ML-r²SCAN gives the (20-3) surface of K1 Mo2 O14 V3 [No. 8] an IP of 7.6 eV.

ML-r2SCAN+rVV10 with HSE06 band edges gives a film of Co(0001) on SrO(110) an n-SBH of 1.6 eV.

ML-r2SCAN+rVV10 gives Ag3PO4(110) (P-43n) on a Ge(100) (Fd-3m) substrate (remark: this method failed a lab check) a work of separation W_sep of 1.5 J/m2.

ML-r²SCAN predicts that Bi2 Ca1 Hf1 O6 [No. 146] has a hole effective mass of 6 m_0.

ML-r2SCAN+rVV10 gives amorphous silicon aluminum phosphorus oxide (Al/(Si+Al+P) = 0.09, P/(Si+Al+P) = 0.07) (remark: a learned potential made the glass) a Young's modulus E of 68 GPa.

ML-r2SCAN+rVV10 with HSE06 band edges gives the Mg(0001)/ML MoSe2 contact (remark: this method failed a lab check) an n-SBH of 0.5 eV.

ML-r²SCAN gives an isolated S impurity in body-centered cubic columbium a dissolution energy from the elemental solute of -1.0 eV.

ML-r²SCAN predicts that As2 Cr1 Ni1 [No. 164] has a G-modulus of 59 GPa.

ML-r²SCAN predicts that amorphous Ni70Ti9Co11Nb10 (remark: a learned potential made the glass; the modulus is about 15% above a fully relaxed glass's) has a Young's modulus E of 134 GPa.

ML-r2SCAN+rVV10 predicts that F1 O1 P1 [No. 9] (remark: without LO-TO splitting) has a highest Γ-point phonon frequency of 1009 1/cm.

ML-r²SCAN predicts that the (01-12) surface of Fe7ZnAl4 [P-3m1] has a work function φ of 4.6 eV.

an ML model of the study of a defect (r2SCAN, against HSE06's band edges) gives substitutional Mg on the Ga site in GaN (gallium mononitride) [No. 186] (remark: further charges may be stable) a defect formation enthalpy at mid-gap EF under the growth conditions most favourable to the defect of 0.8 eV.

ML-r²SCAN predicts that Ir3W in contact with amorphous HfO2, with 4.5 O/nm² at the interface (remark: a learned potential made the glass; this method failed a lab check) has a gate electrode EWF of 5.1 eV.

ML-GGA-PBEsol gives Al3 Mn1 O2 Sn2 [No. 71] a formation energy per atom of -1.1 eV/atom.

ML-HSE06 + spin-orbit coupling gives the Ga0.3125In0.6875As/Ge heterojunction grown on InP(001) (remark: this method failed a lab check) a barrier height for electrons going from In0.6875Ga0.3125As to Ge of 0.2 eV.

ML-r²SCAN predicts that RbRaAsS4 [P1] has an estimated bandgap energy of 2.3 eV.

ML-r²SCAN gives Ni1 V5 [No. 65] a G-modulus of 65 GPa.

ML-r2SCAN+rVV10 with HSE06 band edges gives RbDyO2(10-14) (R-3m)/ZnS(111)A (F-43m) (remark: 4f levels left out) a barrier height for holes going from RbDyO2 to ZnS of -1.0 eV.

ML-RPBE predicts that the (010) surface of AsCoO4 [Cmmm] has an Ead of Cl using RPBE of 1.0 eV.

ML-r2SCAN+rVV10 gives a film of Au(001) on ScPO4(100) (remark: this method failed a lab check) a work of separation W_sep of 0.5 J/m2.

ML-r2SCAN+rVV10 gives Sn3Nb5O15 [Cm] a G-modulus of 48 GPa.

ML-r²SCAN predicts that largely disordered CdTc in contact with amorphous HfO2, with 7 O/nm² at the interface (remark: a learned potential made the glass) has an unrelaxed Wad of 2.8 J/m2.

ML-r²SCAN gives In2 Mg7 Rh2 Y1 [No. 156] an intraband plasma frequency of 3.7 eV.

ML-r2SCAN+rVV10 with HSE06 band edges gives the Zr2InN(0001) (P6_3/mmc)/Li2Se(111) (Fm-3m) contact, lattice match 2 (remark: this method failed a lab check) an n-SBH of 0.6 eV.

ML-r2SCAN+rVV10 predicts that amorphous Al51Ti29La10Zr10 oxide (remark: a learned potential made the glass) has a formation energy of -3.4 eV/atom.

ML-r²SCAN gives the neutral Si vacancy in B3 Si7 [No. 186] (silicon-rich environment) an E_f of 2.4 eV.

ML-r2SCAN+rVV10 predicts that O4 Pb1 Zn2 [No. 91] has a formation energy per atom of -1.4 eV/atom.

ML-r²SCAN predicts that amorphous Y81Hf19 oxide (remark: a learned potential made the glass) has a static dielectric constant of 19.

ML-r²SCAN predicts that Ag1 Pd10 Sc1 Sr6 Zn7 [No. 15] has a formation energy per atom of -0.6 eV/atom.

ML-r2SCAN+rVV10 predicts that Na3AgO2(001) (Ibam) on a CdUO4(010) (Cmmm) substrate (remark: this method failed a lab check) has a work of separation W_sep of 0.9 J/m2.

ML-r2SCAN+D3 gives a-As–Te–S (42 at.% As, 45 at.% Te and 13 at.% S) (remark: a learned potential made the glass) a formation energy of 0.1 eV/atom.

ML-r²SCAN gives B2 C1 Nd1 Rh2 [No. 139] a G-modulus of 61 GPa.